At the ML-r²SCAN level, Rb<sub>4</sub>ThMg<sub>14</sub>InPt<sub>6</sub> (space group Imm2) shows an Im(ε) at 633 nm of 12.

At the ML-r²SCAN level, Y<sub>11</sub>Sc<sub>6</sub>Fe<sub>2</sub>Co<sub>2</sub> (space group R3) shows an Im(ε) at 633 nm of 19.

According to ML-r²SCAN, MoRh<sub>4</sub>Pt<sub>4</sub> (space group P6<sub>3</sub>22) has an Im(ε) at 633 nm of 40.

According to ML-r²SCAN, La<sub>2</sub>Zn<sub>7</sub>Si (space group P-4m2) has an Im(ε) at 633 nm of 22.

According to ML-r²SCAN, Mg<sub>6</sub>RuGa<sub>2</sub> (space group P-62m) has an Im(ε) at 633 nm of 26.

At the ML-r²SCAN level, La4Ir2Ge (space group I-42d) shows an Im(ε) at 633 nm of 19.

According to ML-r²SCAN, Nb4AuRu (space group Cmmm) has an Im(ε) at 633 nm of 33.

According to ML-r²SCAN, CaZrGa<sub>4</sub> (space group P-6m2) has an Im(ε) at 633 nm of 22.

At the ML-r²SCAN level, Ba<sub>2</sub>Mg<sub>4</sub>AlGa<sub>3</sub> (space group I4<sub>1</sub>/amd) shows an Im(ε) at 633 nm of 17.

According to ML-r²SCAN, Sc<sub>6</sub>TaCo<sub>6</sub>Cu<sub>5</sub>C<sub>2</sub> (space group C2/m) has an Im(ε) at 633 nm of 20.

According to ML-r²SCAN, Ba<sub>3</sub>La<sub>6</sub>Mg<sub>3</sub>CoCu<sub>2</sub> (space group P-3m1) has an Im(ε) at 633 nm of 14.

At the ML-r²SCAN level, NiRh<sub>4</sub>Pt<sub>4</sub> (space group I4/mmm) shows an Im(ε) at 633 nm of 29.

According to ML-r²SCAN, BaAu<sub>2</sub>Bi<sub>2</sub> (space group P2<sub>1</sub>/m) has an Im(ε) at 633 nm of 18.

At the ML-r²SCAN level, Sr<sub>4</sub>Ti<sub>4</sub>ZnRh<sub>3</sub>Au<sub>3</sub> (space group Cmmm) shows an Im(ε) at 633 nm of 16.

According to ML-r²SCAN, VRh<sub>6</sub>La (space group P-4m2) has an Im(ε) at 633 nm of 37.

According to ML-r²SCAN, La<sub>4</sub>Sc<sub>4</sub>Co<sub>2</sub>Pt<sub>3</sub>Rh<sub>3</sub> (space group P-6m2) has an Im(ε) at 633 nm of 21.

At the ML-r²SCAN level, Cu3AgZn4 (space group P4/mmm) shows an Im(ε) at 633 nm of 3.

According to ML-r²SCAN, ZrMn<sub>2</sub>Al<sub>5</sub> (space group I4/mmm) has an Im(ε) at 633 nm of 25.

According to ML-r²SCAN, SrCa<sub>12</sub>Al<sub>6</sub> (space group Im-3) has an Im(ε) at 633 nm of 11.

According to ML-r²SCAN, HfAgAu (space group I4mm) has an Im(ε) at 633 nm of 20.

At the ML-r²SCAN+rVV10 level, Ba<sub>2</sub>MgAu<sub>3</sub>Sb<sub>4</sub> (space group P-4m2) shows an Im(ε) at 633 nm of 14.

According to ML-r²SCAN, Ca<sub>2</sub>LaAl<sub>3</sub> (space group Cmmm) has an Im(ε) at 633 nm of 25.

At the ML-r²SCAN level, AlIr<sub>5</sub>C<sub>4</sub> (space group C2/m) shows an Im(ε) at 633 nm of 20.

At the ML-r²SCAN level, Co2MnZn (space group P4mm) shows an Im(ε) at 633 nm of 22.